Machine-learning estimates, not calculations

{"compound": "boron monoarsenide", "space_group": "F-43m, #216", "system": "palladium diffusing interstitially, zinc-blende, neutral charge state", "method": "ML-HSE06", "migration barrier [eV]": 1.03}
{"compound": "disilicon dinitride oxide", "space_group": "Cmc2_1, #36", "system": "migration of the Cl(N)–V(N) pair, orthorhombic, 3+ charge state", "method": "estimated HSE06", "migration barrier [eV]": 4.63}